{"formula": "KAgPSeF2", "sg": "C2/m, #12", "xc": "ML-HSE", "estimated bandgap [eV]": 1.90}
{"formula": "K2AuClF8", "sg": "Cmcm, #63", "xc": "ML-HSE", "estimated bandgap [eV]": 4.27}